Compound & Symmetry & Case & Theory & Ionization potential (IP) [eV] \\
\hline
Hg2SeS2F2(010) & No. 14 & from the bulk band edges & ML-r2SCAN+rVV10 & 6.39 \\
HSi2O3F3(10-10) & No. 143 & from the bulk band edges & ML-r²SCAN & 9.58 \\